Machine-learning estimates, not calculations

| Crystal | Theory | Remark | Work of separation W_sep [J/m2] |
|---|---|---|---|
| Im-3m Fe(110) on P6/mmm TiB2(10-12) | ML-estimated r²SCAN+rVV10 | - | 4.04 |
| orthorhombic hafnium monosilicide (110) on A15 Nb₃Te(110) | ML-estimated r²SCAN+rVV10 | - | 4.53 |
| tetragonal zirconium trialuminide (001) on cubic thallium bromide (110) | ML-estimated r²SCAN+rVV10 | this method failed a lab check: work of separation | 0.59 |
| orthorhombic CaAg(010) on cubic boron arsenide (110) | ML-estimated r²SCAN+rVV10 | this method failed a lab check: work of separation | 1.5 |
| I41/amd CaCrO4(100) on P-31m InSiTe3(0001) | ML-estimated r²SCAN+rVV10 | - | 0.31 |
| chromium(110)/B-ended vanadium diboride (0001) (aluminium diboride type) | ML-estimated r²SCAN+rVV10 | this method has passed no lab check, and failed one on pairs that react | 5.26 |
| zircon-type terbium vanadate (100) on monoclinic vanadium pentoxide (001) | ML-estimated r²SCAN+rVV10 | - | 0.5 |
| cubic gallium phosphide (110) on cubic K₂Pt(110) | ML-estimated r²SCAN+rVV10 | - | 0.96 |
| Fd-3m PrPt2(100) on P4mm BaTiO3(100) | ML-estimated r²SCAN+rVV10 | this method failed a lab check: work of separation | 2.73 |
| rhombohedral RbSmSe₂(101̄4) on half-Heusler ZrCoBi(110) | ML-estimated r²SCAN+rVV10 | - | 0.97 |
| tetragonal CdZnTe₂(100) [zincblende (110)] on cubic indium antimonide (110) | ML-estimated r²SCAN+rVV10 | - | 0.9 |
| rhombohedral KPrO₂(101̄4) on antifluorite sodium oxide (110) | ML-estimated r²SCAN+rVV10 | - | 0.84 |
| P63/mmc Mg(0001) on Pm-3m ZrRu(111) | ML-estimated r²SCAN+rVV10 | - | 3.14 |
| orthorhombic barium zinc oxysulfide (010) on cubic aluminum antimonide (100) | ML-estimated r²SCAN+rVV10 | - | 0.77 |
| cubic iridium(111) on orthorhombic yttrium monosilicide (111) | ML-estimated r²SCAN+rVV10 | - | 4.09 |
| Pnma NiSi(111) on P-4m2 CdZnTe2(100) [zincblende (110)] | ML-estimated r²SCAN+rVV10 | this method failed a lab check: work of separation | 1.2 |
| rhombohedral diyttrium carbide (0001) on hcp osmium(0001) | ML-estimated r²SCAN+rVV10 | - | 3.8 |
| cubic niobium nitride (100) on tetragonal germanium dioxide (100) | ML-estimated r²SCAN+rVV10 | this method failed a lab check: work of separation | 1.93 |
| α-Ta(110) on hexagonal aluminum nitride (112̄0) | ML-estimated r²SCAN+rVV10 | this method failed a lab check: work of separation | 2.55 |
| rhombohedral indium monoselenide (0001) on α-BaCu₂S₂(100) | ML-estimated r²SCAN+rVV10 | - | 0.53 |
| cubic TmAu(110) on trigonal Co₂AlSi₂(011̄1) | ML-estimated r²SCAN+rVV10 | - | 2.79 |
| L12 ThRh₃(100) on β′-NbRu(111) | ML-estimated r²SCAN+rVV10 | - | 5.66 |
| cubic lanthanum monotelluride (100) on orthorhombic CsCuO(100) | ML-estimated r²SCAN+rVV10 | this method failed a lab check: work of separation | 0.82 |
| fluorite-type PtIn₂(110) on orthorhombic Hf₃AlN(010) | ML-estimated r²SCAN+rVV10 | - | 3.36 |